Estimates, from a fitted model

# ML-estimated modulus of rigidity [GPa]; ML-estimated thermal conductivity λ [W/(m K)]
H₄K₂O₁₀Se₂Zn is 17.5 1.14
Ir₇Rh is 208 134
Sc₀.₂₅Er₁.₇₅Ge₂O₇ is 63 3.23
Cs₂O₄Te is 10.4 1.21
F₈ISb is 8.8 1.07
Al₂Se₇Zr₂ is 18.7 1.24
HgS₄SnTl₂ is 12.3 0.50
NbPV is 119 21.7
TaC₀.₉₁₀₈Se₀.₀₇₉₂ is 172 21.6
Fe3P4 is 114 8.3
Cu₃O₉Sb₂Sm₆ is 46.3 2.14
ordered SbTe₀.₅Se₂.₅ is 13.2 0.70
Al0.72Ge0.08Co6.32W0.88 is 99 18.1
MgMnO₉Ti₃Zn is 70 2.74
Al₂Mg₃S₁₂Sn₃ is 25.9 1.08
Ba₀.₁₅Sr₀.₈₅Co₂P₂ is 52 18.8
Ge₀.₉Si₀.₁C₁.₀₁₇Ta₀.₀₁₅ is 137 83
ZrAl₀.₆₅₈Ga₀.₂₈₂ is 68 16.6
ClSr is 14.8 25.7
B₂Mo₅Sb is 112 21.6
K2Mg0.06Co0.94Cr4O16H4 is 14.8 1.58
AlC₃Nb₇Pb₂ is 85 13.0
Ta0.58Zr0.42C is 210 37.2
Sr2.97Ba0.03P6N8O6 is 56 4.35